These calculated values have been blurred a little, so none is exact

Crystal	Symmetry	Case	Functional	Result
wurtzite GaN	-	complex of a single Zn atom replacing Ga and Be on the Ga sublattice at nearest-neighbour separation	approximate HSE06	transition level above valence band (-1/-2) 1.15 eV
zircon, ZrSiO4	-	Y on the Zr sublattice adjacent to the La_Zr substitutional defect	approximate HSE06	thermodynamic -1/-2 level above the valence band 0.93 eV
C	Fd-3m	O_C-P_C pair	approximate HSE06	transition level above valence band (0/-1) 2.77 eV
wurtzite AlN	-	B on Al's site next to interstitial N	approximate HSE06	thermodynamic 0/-1 level above the valence band 2.22 eV